| formula | symmetry | system | functional | remark | result |
|---|---|---|---|---|---|
| GaOsZn | R-3m | (01-12) face | ML-DFT-r2SCAN | - | surface energy 1.40 J/m² |
| LiCrGe2O6 | C2/c | - | ML-r2SCAN+U | - | ΔHf -2.12 eV/atom |
| RuO2 on ZnS(001) | - | - | ML-DFT-r2SCAN | - | specific interfacial energy 0.27 J/m² |
| Ti2TaRh | P4/mmm | (2 1 1) face | ML-DFT-r2SCAN | - | workfunction 3.80 eV |
| Ca6La4Si5Pd3Pt2 | Cmc21 | - | ML-DFT-r2SCAN | - | ħω_p 1.47 eV |
| amorphous B0.6Ga0.4O1.5/4H-SiC | - | - | ML-r2SCAN with hybrid band edges | a learned potential made the glass; this method failed a lab check | conduction band offset (insulator relative to the semiconductor) 0.98 eV |
| SrZr2O5 | P21/c | Li on Sr's site | ML-r2SCAN with HSE06 band edges | further charges may be stable | (1+/0) thermodynamic transition level above the valence band edge 0.95 eV |
| ZrB2 (11-20)/cubic SrZrO3 (100) | - | - | ML-r2SCAN+rVV10 | this method failed a lab check | W_sep 2.25 J/m² |
| CaCrNb2P4 | Cmcm | - | ML-DFT-HSE06 | - | estimated band gap 0.00 eV |
| ZnCdSe (31.25% Zn)/Al0.8125Ga0.1875As0.125Sb0.875 heterojunction, strained to GaSb (001) | - | - | ML-HSE06+SOC | this method failed a lab check | Ev(first layer) - Ev(second layer) -1.07 eV |
| C8H6N2S6 | P21/c | (10-1) surface, from the bulk band edges | ML-DFT-r2SCAN | - | VBM depth below vacuum 5.26 eV |
| CaGa | Cmcm | paired Ca-on-Ga and Ga-on-Ca antisites, charge: 0 | ML-DFT-r2SCAN | - | formation energy of a close antisite pair 2.36 eV |
| K2PtH4 | P42/mnm | (1 0 0) face, from the bulk band edges | ML-DFT-r2SCAN | - | VBM depth below vacuum 4.69 eV |
| La (111) on top of CaSnO3 (001) | - | - | ML-r2SCAN+rVV10 with HSE06 band edges | - | Ec − EF at the interface 0.06 eV |
| FeRhO3 | P63/mmc | - | ML-DFT-HSE06 | - | estimated band gap 2.23 eV |
| RbMnZr2F11 | C2/m | - | ML-DFT-HSE06 | - | estimated band gap 5.63 eV |
| Pb2Ti3O8 | C2/m | Dy on Pb's site, in the growth that favours it most | ML-r2SCAN+rVV10 with HSE06 band edges | further charges may be stable | formation energy for EF in the middle of the band gap 0.19 eV |
| 1L BiOBr/Pb (100) interface | - | - | ML-r2SCAN+rVV10 with HSE06 band edges | this method failed a lab check | Ec − EF at the interface -0.40 eV |
| Sb-doped Cu at 750 K | - | - | ML-DFT-r2SCAN | - | ΔG_seg (bulk → GB) -0.71 eV |
| amorphous Ti76Co12Y12 | - | - | ML-DFT-r2SCAN | a learned potential made the glass | dens. 4.96 g cm⁻³ |
| Bi2SnO6 | P312 | (0001) face | ML-DFT-r2SCAN | - | surface energy 0.59 J/m² |
| amorphous Te74Sr18S8 | - | - | ML-r2SCAN with HSE06's shift | a learned potential made the glass; this method failed a lab check | estimated Tauc bandgap Eg 0.87 eV |
| Ge-doped Cu at 800 K | - | - | ML-DFT-r2SCAN | - | ΔG_seg (bulk → GB) -0.38 eV |
| CaP2N4 | I-4 | - | ML-r2SCAN+rVV10 | - | ΔHf -1.01 eV/atom |